Estimated by a model fitted to DFT

{"compound": "film of CuAu3 (110) [Pm-3m] on YPd3 (111) [Pm-3m]", "method": "ML-estimated r2SCAN+rVV10", "work of interfacial separation [J/m2]": 2.73}
{"compound": "film of ThRh3 (110) [Pm-3m] on RbLaS2 (10-14) [R-3m]", "method": "ML-estimated r2SCAN+rVV10", "remark": "this method failed a lab check: work of separation", "work of interfacial separation [J/m2]": 1.81}
{"compound": "film of MoP (10-11) [P-6m2] on PbSe (110) [Fm-3m]", "method": "ML-estimated r2SCAN+rVV10", "remark": "this method failed a lab check: work of separation", "work of interfacial separation [J/m2]": 1.65}
{"compound": "film of LaCu2 (0001) [P6/mmm] on RuAl (110) [Pm-3m]", "method": "ML-estimated r2SCAN+rVV10", "work of interfacial separation [J/m2]": 3.25}
{"compound": "film of VTc (111) [Pm-3m] on SiTe2 (0001) [P-3m1]", "method": "ML-estimated r2SCAN+rVV10", "work of interfacial separation [J/m2]": 3.01}
{"compound": "film of ErMg (100) [Pm-3m] on ScS (100) [Fm-3m]", "method": "ML-estimated r2SCAN+rVV10", "work of interfacial separation [J/m2]": 1.95}
{"compound": "film of HfMo2 (111) [Fd-3m] on MoP (0001) [P-6m2]", "method": "ML-estimated r2SCAN+rVV10", "work of interfacial separation [J/m2]": 6.25}
{"compound": "film of Zr3AlN (001) [Cmcm] on Ta3N5 (001) [Cmcm]", "method": "ML-estimated r2SCAN+rVV10", "remark": "this method failed a lab check: work of separation", "work of interfacial separation [J/m2]": 3.31}
{"compound": "film of Cu6Sn5 (100) [C2/c] on HfIr3 (100) [Pm-3m]", "method": "ML-estimated r2SCAN+rVV10", "work of interfacial separation [J/m2]": 3.83}
{"compound": "film of SrGeTeO6 (11-22) [P312] on GeSb2Te4 (0001) [R-3m]", "method": "ML-estimated r2SCAN+rVV10", "work of interfacial separation [J/m2]": 0.32}
{"compound": "film of KNO3 (11-20) [R3m] on SrBi2Ta2O9 (100) [Cmc21]", "method": "ML-estimated r2SCAN+rVV10", "work of interfacial separation [J/m2]": 0.6}
{"compound": "film of CaAgAs (0001) [P-62m] on BaGeF6 (11-20) [R-3m]", "method": "ML-estimated r2SCAN+rVV10", "work of interfacial separation [J/m2]": 0.77}